Learned estimates of DFT results.

Ag3TeF7 in Cmc21 / ML-r2SCAN meta-GGA / estimated bandgap 2.64 eV
Ca2MnAl2Si3O12(OH) in P21/m / ML-r²SCAN+U / estimated bandgap 1.87 eV